According to an ML model of the study of a defect (r2SCAN, against HSE06's band edges, with one trapped carrier's self-interaction removed), Al substituting for Zn in zinc germanium dinitride [Pna2₁] (remark: further charges may be stable) has a defect formation energy at mid-gap under the most favorable growth conditions of -0.22 eV.
According to ML-DFT-r2SCAN, KH2 [C2/m] has an average electron effective mass of 0.88 m₀.
At the ML-r2SCAN+rVV10 with HSE06 band edges level, a Ga(001) contact on ZnCN₂(110) (remark: this method failed a lab check) shows an electron injection barrier of 2.57 eV.
At the ML-r2SCAN+rVV10 level, the Zr₂PTe₂ bilayer (remark: this method failed a lab check) shows a separation work of 0.361 J/m^2.